# A fitted model's guesses for possibly hypothetical materials

When amorphous Te-S-Ge (44 at.% S and 11 at.% Ge, balance Te) is calculated with ML-r²SCAN with HSE06's shift (remark: a learned potential made the glass; this method failed a lab check), the estimated Tauc gap is 0.84 eV.

We ran ML-r²SCAN with HSE06's shift on amorphous NbSiON (23.6 at.% Nb, 7.4 at.% Si, 59.3 at.% O and 9.7 at.% N) (remark: a learned potential made the glass; this method failed a lab check) and found that its estimated Tauc gap is 3.69 eV.

We ran ML-r²SCAN with HSE06's shift on amorphous CSe3 (remark: a learned potential made the glass; this method failed a lab check) and found that its estimated Tauc gap is 1.83 eV.

We ran ML-r²SCAN with HSE06's shift on amorphous Ge57Sb15Se28 (remark: a learned potential made the glass; this method failed a lab check) and found that its estimated Tauc gap is 0.41 eV.

When amorphous Te-P-Se-Ge (32 at.% P, 18 at.% Se and 17 at.% Ge, balance Te) is calculated with ML-r²SCAN with HSE06's shift (remark: a learned potential made the glass; this method failed a lab check), the estimated Tauc gap is 0.74 eV.

We ran ML-r²SCAN with HSE06's shift on amorphous Al56Si39Mg5 oxide (remark: a learned potential made the glass; this method failed a lab check) and found that its estimated Tauc gap is 6.06 eV.

We ran ML-r²SCAN with HSE06's shift on amorphous titanium hafnium lutetium oxide (Hf/(Ti+Hf+Lu) = 0.21, Lu/(Ti+Hf+Lu) = 0.09) (remark: a learned potential made the glass; this method failed a lab check) and found that its estimated Tauc gap is 4.13 eV.

We ran ML-r²SCAN with HSE06's shift on amorphous SiCaON (36.6 at.% Si, 5.5 at.% Ca, 16.8 at.% O and 41.2 at.% N) (remark: a learned potential made the glass; this method failed a lab check) and found that its estimated Tauc gap is 4.81 eV.

We ran ML-r²SCAN with HSE06's shift on amorphous Zr49Y30Mg18Hf3 oxide (remark: a learned potential made the glass; this method failed a lab check) and found that its estimated Tauc gap is 5.29 eV.

We ran ML-r²SCAN with HSE06's shift on amorphous Ti70Nb25Si5 oxide (remark: a learned potential made the glass; this method failed a lab check) and found that its estimated Tauc gap is 4.07 eV.

We ran ML-r²SCAN with HSE06's shift on amorphous Ge-Te-Se (39 at.% Te and 3 at.% Se, balance Ge) (remark: a learned potential made the glass; this method failed a lab check) and found that its estimated Tauc gap is 0.34 eV.

We ran ML-r²SCAN with HSE06's shift on amorphous magnesium yttrium oxide (Mg0.8Y0.2O1.1) (remark: a learned potential made the glass; this method failed a lab check) and found that its estimated Tauc gap is 4.60 eV.

We ran ML-r²SCAN with HSE06's shift on amorphous As42Te35Se23 (remark: a learned potential made the glass; this method failed a lab check) and found that its estimated Tauc gap is 0.91 eV.

We ran ML-r²SCAN with HSE06's shift on amorphous Ge-Se-Te (42 at.% Se and 3 at.% Te, balance Ge) (remark: a learned potential made the glass; this method failed a lab check) and found that its estimated Tauc gap is 0.62 eV.

We ran ML-r²SCAN with HSE06's shift on amorphous AlLaON (34.9 at.% Al, 9.8 at.% La, 31.5 at.% O and 23.8 at.% N) (remark: a learned potential made the glass; this method failed a lab check) and found that its estimated Tauc gap is 4.21 eV.

We ran ML-r²SCAN with HSE06's shift on amorphous SiYAlON (14.7 at.% Si, 13.1 at.% Y, 10.8 at.% Al, 53.4 at.% O and 8 at.% N) (remark: a learned potential made the glass; this method failed a lab check) and found that its estimated Tauc gap is 5.27 eV.

We ran ML-r²SCAN with HSE06's shift on amorphous Hf91Ba9 oxide (remark: a learned potential made the glass; this method failed a lab check) and found that its estimated Tauc gap is 5.51 eV.

When amorphous Hf51Ti26Sr23 oxide is calculated with ML-r²SCAN with HSE06's shift (remark: a learned potential made the glass; this method failed a lab check), the estimated Tauc gap is 4.53 eV.

We ran ML-r²SCAN with HSE06's shift on amorphous S-Ge-Te (33 at.% Ge and 18 at.% Te, balance S) (remark: a learned potential made the glass; this method failed a lab check) and found that its estimated Tauc gap is 1.28 eV.

When amorphous Ba51Fe49 oxide is calculated with ML-r²SCAN with HSE06's shift (remark: a learned potential made the glass; this method failed a lab check), the estimated Tauc gap is 4.23 eV.

We ran ML-r²SCAN with HSE06's shift on amorphous aluminum zirconium germanium oxide (Zr/(Al+Zr+Ge) = 0.38, Ge/(Al+Zr+Ge) = 0.18) (remark: a learned potential made the glass; this method failed a lab check) and found that its estimated Tauc gap is 5.37 eV.

We ran ML-r²SCAN with HSE06's shift on amorphous SiLaON (29.7 at.% Si, 8.4 at.% La, 42.1 at.% O and 19.8 at.% N) (remark: a learned potential made the glass; this method failed a lab check) and found that its estimated Tauc gap is 5.06 eV.

When amorphous lanthanum zirconium aluminum oxide (Zr/(La+Zr+Al) = 0.19, Al/(La+Zr+Al) = 0.08) is calculated with ML-r²SCAN with HSE06's shift (remark: a learned potential made the glass; this method failed a lab check), the estimated Tauc gap is 5.13 eV.

We ran ML-r²SCAN with HSE06's shift on amorphous As-Nb (44 at.% Nb, balance As) (remark: a learned potential made the glass; this method failed a lab check) and found that its estimated Tauc gap is 2.24 eV.

When amorphous Ti71Si29 oxide is calculated with ML-r²SCAN with HSE06's shift (remark: a learned potential made the glass; this method failed a lab check), the estimated Tauc gap is 4.24 eV.

We ran ML-r²SCAN with HSE06's shift on amorphous HfAlBaON (23.5 at.% Hf, 10.7 at.% Al, 7 at.% Ba, 36.5 at.% O and 22.4 at.% N) (remark: a learned potential made the glass; this method failed a lab check) and found that its estimated Tauc gap is 3.61 eV.

When amorphous As52W48 is calculated with ML-r²SCAN with HSE06's shift (remark: a learned potential made the glass; this method failed a lab check), the estimated Tauc gap is 2.16 eV.

We ran ML-r²SCAN with HSE06's shift on amorphous zirconium strontium silicon oxide (Zr0.81Sr0.1Si0.09O1.9) (remark: a learned potential made the glass; this method failed a lab check) and found that its estimated Tauc gap is 5.22 eV.

We ran ML-r²SCAN with HSE06's shift on amorphous Hf73La17Al10 oxynitride with 39% N (remark: a learned potential made the glass; this method failed a lab check) and found that its estimated Tauc gap is 3.51 eV.

We ran ML-r²SCAN with HSE06's shift on amorphous silicon magnesium aluminum oxide (Mg/(Si+Mg+Al) = 0.22, Al/(Si+Mg+Al) = 0.22) (remark: a learned potential made the glass; this method failed a lab check) and found that its estimated Tauc gap is 6.24 eV.

When amorphous Se-Al-Sb-Si (24 at.% Al, 15 at.% Sb and 14 at.% Si, balance Se) is calculated with ML-r²SCAN with HSE06's shift (remark: a learned potential made the glass; this method failed a lab check), the estimated Tauc gap is 1.60 eV.

We ran ML-r²SCAN with HSE06's shift on amorphous bismuth niobium titanium oxide (Nb/(Bi+Nb+Ti) = 0.2, Ti/(Bi+Nb+Ti) = 0.16) (remark: a learned potential made the glass; this method failed a lab check) and found that its estimated Tauc gap is 3.54 eV.